Estimates, from a fitted model

The ML-estimated φ of Mn0.98Pd0.02 has a value of 4.2 electron volts.
Thanks — so CaCuAgF (P4/nmm) has an ML-estimated work function of 3.85 eV, right?